Co<sub>2</sub>MnSi(110)/MgGeP<sub>2</sub>(001) interface / ML-r²SCAN+rVV10 (remark: this method failed a lab check) / work per unit area to separate the interface into two free surfaces 2.45 J m-2
VN(100)/BaGeO<sub>3</sub>(001) interface / ML-r²SCAN+rVV10 (remark: this method failed a lab check) / work per unit area to separate the interface into two free surfaces 0.79 J m-2
Ag<sub>2</sub>GeS<sub>3</sub>(100)/SnS<sub>2</sub>(0001) interface / ML-r²SCAN+rVV10 (remark: this method failed a lab check) / work per unit area to separate the interface into two free surfaces 0.23 J m-2
NbAs(001)/PdSe<sub>2</sub>(001) interface / ML-r²SCAN+rVV10 (remark: this method failed a lab check) / work per unit area to separate the interface into two free surfaces 2.86 J m-2
orthorhombic Ru2Si(001)/orthorhombic Ag2BaSnSe4(001) interface / ML-r²SCAN+rVV10 (remark: this method failed a lab check) / work per unit area to separate the interface into two free surfaces 1.63 J m-2
P4/nmm WO3(001) on P21/c La2Si2O7(011) / ML-r²SCAN+rVV10 (remark: this method failed a lab check) / work per unit area to separate the interface into two free surfaces 0.48 J m-2
MgCN<sub>2</sub>(01-12)/CsPbCl<sub>3</sub>(100) interface / ML-r²SCAN+rVV10 (remark: this method failed a lab check) / work per unit area to separate the interface into two free surfaces 0.40 J m-2
ZrS(001)/AlGaN<sub>2</sub>(010) [wurtzite (10-10)] interface / ML-r²SCAN+rVV10 (remark: this method failed a lab check) / work per unit area to separate the interface into two free surfaces 1.06 J m-2
TiB<sub>2</sub>(10-11)/HfB<sub>2</sub>(10-11) interface / ML-r²SCAN+rVV10 (remark: this method failed a lab check) / work per unit area to separate the interface into two free surfaces 4.28 J m-2
ZnPdF<sub>6</sub>(01-12)/Sr<sub>2</sub>GeSe<sub>4</sub>(010) interface / ML-r²SCAN+rVV10 (remark: this method failed a lab check) / work per unit area to separate the interface into two free surfaces 1.06 J m-2
Fm-3m Al(100) on Ibam Ba2ZnBi2(010) / ML-r²SCAN+rVV10 (remark: this method failed a lab check) / work per unit area to separate the interface into two free surfaces 0.82 J m-2
V<sub>2</sub>C(110)/AgInO<sub>2</sub>(01-12) interface / ML-r²SCAN+rVV10 (remark: this method failed a lab check) / work per unit area to separate the interface into two free surfaces 3.87 J m-2
F-43m LiZnP(110) on Fd-3m ZnAl2O4(111) / ML-r²SCAN+rVV10 (remark: this method failed a lab check) / work per unit area to separate the interface into two free surfaces 2.27 J m-2
ZrSi<sub>2</sub>(010)/SnSe(100) [Pnma] interface, fit 2 / ML-r²SCAN+rVV10 (remark: this method failed a lab check) / work per unit area to separate the interface into two free surfaces 1.50 J m-2
MnAl(101)/Ir<sub>4</sub>Si<sub>5</sub>(001) interface, fit 2 / ML-r²SCAN+rVV10 (remark: this method failed a lab check) / work per unit area to separate the interface into two free surfaces 3.18 J m-2
Mg(0001)/VN(100) interface / ML-r²SCAN+rVV10 (remark: this method failed a lab check) / work per unit area to separate the interface into two free surfaces 1.31 J m-2